Machine-learning estimates, not calculations

Compound & Space group & System & Theory & Remark & Result \\
\hline
β-Ga2O3 & C2/m & nearest-neighbor pair of interstitial Be and a missing Ga atom & ML-predicted HSE06 & shallow levels aren't counted & transition level below conduction band (0/-1) 2.47 eV \\
zinc-blende GaAs & - & single Cu interstitial next to one C atom in an interstitial position & estimated HSE06 & shallow levels aren't counted & charge transition level (0/-1) below the conduction band minimum 0.05 eV \\